Machine-learning estimates, not calculations

| compound | theory | remark | result |
|---|---|---|---|
| CaMg2N2 (10-11)/TbN (100) stack | surrogate r2SCAN+rVV10 | - | work of separation per unit area 1.47 J/m² |
| C2/m CuAl(10-1) on Pnma TlAgTe(101) | surrogate r2SCAN+rVV10 | this method failed a lab check: work of separation | work of separation per unit area 1.2 J/m² |
| Ba2BiSbO6 (01-12)/tetragonal GeO2 (110) stack | surrogate r2SCAN+rVV10 | - | work of separation per unit area 0.92 J/m² |
| Pbcn Mo2C(111) on Fm-3m CdO(100) | surrogate r2SCAN+rVV10 | this method failed a lab check: work of separation | work of separation per unit area 2.46 J/m² |
| Al (100)/Bi2TeO6 (110) stack | surrogate r2SCAN+rVV10 | this method failed a lab check: work of separation | work of separation per unit area 3.99 J/m² |
| Os(0001) on LaOBr(001) (matlockite structure) | surrogate r2SCAN+rVV10 | this method failed a lab check: a work of adhesion's change between two substrates | interface separation energy 0.58 J/m² |
| CrO2 (110)/CaSO4 (100) stack | surrogate r2SCAN+rVV10 | this method failed a lab check: work of separation | work of separation per unit area 1 J/m² |
| I41/amd ScVO4(100) on R-3m KDyS2(0001) | surrogate r2SCAN+rVV10 | - | work of separation per unit area 0.33 J/m² |
| Cmc21 Cs2Se3(010) on R-3m NaInSe2(10-14) | surrogate r2SCAN+rVV10 | - | work of separation per unit area 0.31 J/m² |
| FePt (100)/Rh (100) stack | surrogate r2SCAN+rVV10 | - | work of separation per unit area 5.14 J/m² |
| hexagonal NbN (10-12)/TmIn3 (100) stack | surrogate r2SCAN+rVV10 | - | work of separation per unit area 3.04 J/m² |
| TaS3 (10-1)/TiTe2 (0001) stack | surrogate r2SCAN+rVV10 | - | work of separation per unit area 0.23 J/m² |
| TbZn (110)/ZnSe (110) stack | surrogate r2SCAN+rVV10 | this method failed a lab check: work of separation | work of separation per unit area 1.58 J/m² |
| IrGe (001)/MgF2 (100) stack | surrogate r2SCAN+rVV10 | this method failed a lab check: work of separation | work of separation per unit area 0.39 J/m² |
| Cd (0001)/Cu6Sn5 (001) stack | surrogate r2SCAN+rVV10 | - | work of separation per unit area 1.4 J/m² |
| Zr5Te6 (11-20)/PtTe2 (0001) stack | surrogate r2SCAN+rVV10 | - | work of separation per unit area 0.88 J/m² |
| Pn-3m Cu2O(110) on Pnma BeAl2O4(010) | surrogate r2SCAN+rVV10 | - | work of separation per unit area 1.36 J/m² |
| TcP3 (100)/MgO (100) stack | surrogate r2SCAN+rVV10 | - | work of separation per unit area 0.56 J/m² |
| P3121 BaZnO2(01-12) on P63/mmc MgMoN2(10-12) | surrogate r2SCAN+rVV10 | - | work of separation per unit area 1.58 J/m² |
| NaI (110)/Cu2HgSiTe4 (103) stack | surrogate r2SCAN+rVV10 | - | work of separation per unit area 0.32 J/m² |
| Al (111)/CuMnAs (100) stack | surrogate r2SCAN+rVV10 | - | work of separation per unit area 2.09 J/m² |
| InTe (100)/TaRu (101) stack | surrogate r2SCAN+rVV10 | - | work of separation per unit area 2.14 J/m² |
| ZrS3 (001)/CsICl2 (11-20) stack | surrogate r2SCAN+rVV10 | - | work of separation per unit area 0.21 J/m² |
| TaGe2 (10-11)/Rh (111) stack | surrogate r2SCAN+rVV10 | - | work of separation per unit area 3.93 J/m² |